Rough figures, taken from calculations and perturbed at random.

For a system consisting of bismuth substituted for nitrogen at the interface of In0.25Ga0.75N grown on GaN(0001) (at a coverage of 0.95 × 10¹⁴ atoms cm⁻²), the approximate r²SCAN bulk-to-interface segregation energy ΔE_seg (GaN bulk reference) is -1.0 eV.
Using approximate r²SCAN (VASP, relaxed, cells: 2), we find that the ΔΦBn for substitutional B on Si site 4 (3 Ti, 2 Ge and 2 Si neighbors) in the amorphous Ti0.50(Si,Ge)0.50 contact layer on Si0.5Ge0.5 (sample 4) is about 0.08 eV.
With exchange and correlation described by approximate HSE06, the trap depth Ec − Et (2+/+) for a complex of Ga-site Si and F in an interstitial position in IGZO (P2/m, ordered alloy) (remark: Si_Ga–F_i(+2) can rearrange into a lower defect; Si_Ga–F_i can rearrange into a lower defect; the host may rearrange around Si_Ga–F_i(+2)) is 3.08 eV.
The approximate r²SCAN+rVV10 with HSE06 band edges functional places the Ev(Th3N4) - Ev(ThOS) for the Th3N4(0001)/ThOS(001) heterointerface at 1.03 eV.
[approximate HSE06] The energy barrier for three-dimensional migration for migration of the N interstitial in zircon-type ZrSiO4 (q=-3) is about 1.53 eV.
Entry for the F–vacancy pair moving on the O sublattice in monoclinic zirconia (q=+1): approximate r²SCAN highest TS energy among impurity hops = about 1.7 eV.
For a complex of O-site N and a missing O atom in magnesium oxide, the pair binding energy for (N_O–v_O) (q = 0) formed from N_O (q = -1) + v_O (q = +1) (positive = bound) expected from approximate r²SCAN is about 0.45 eV.
The predicted ΔΦBn for substitutional B on Si site 1 of plane 2, with 4 Si nearest neighbors, in sample 14 of an amorphous Ti0.50Si0.50 contact to Si, using approximate r²SCAN (VASP, unrelaxed), is about 0.23 eV.
Going by approximate HSE06, the pair binding energy for (F_O–N_O) (q = +4) formed from F_O (q = +1) + N_O (q = +3) (positive = bound) for F on O's site next to N on O's site in rhombohedral LaAlO3 (R-3c) should be about -0.64 eV.
Approximate r²SCAN ΔG_seg (bulk → GB) for iron in hexagonal close-packed cobalt at 500 K: -0.45 eV.
Property: pair binding energy for Fermi energy at the conduction band edge (positive = bound); system: a vacancy of Ge next to a vacancy of Si in zinc-blende SiGe (F-43m, an ordered alloy) (remark: v_Ge–v_Si can rearrange into a lower defect; v_Ge(-3) can rearrange into a lower defect); approximate HSE06 value: 1.6 eV.
Density functional theory with approximate HSE06 puts the pair binding energy for neutral defects (positive = bound) for a complex of H in an interstitial position and interstitial N in gallium nitride at about 3.54 eV.
Within approximate HSE06, the bulk-to-interface segregation energy ΔE_seg (InP bulk reference) for O_As or O_P at the In0.5Ga0.5As/InP(001) interface (at a coverage of 1.43 × 10¹⁴ atoms cm⁻²) comes to -0.02 eV.
The entry for Sb for Si in plane 2 (site 1, with 4 Si as neighbours) at a contact of amorphous Ni0.50Si0.50 on Si, sample 3 records the approximate r²SCAN (Ansatz, on VASP's structure, k points: 4, spin orbit: False) ΔΦBn as -0.6 eV.
